Sc2Rh3Pt3 (R3)
functional: ML-r²SCAN
ΔE_f: -0.85 eV atom⁻¹

Bi (R-3m, #166), isolated Zr impurity
functional: ML-r²SCAN+rVV10
solution energy E_sol (elemental solute reference): 0.82 eV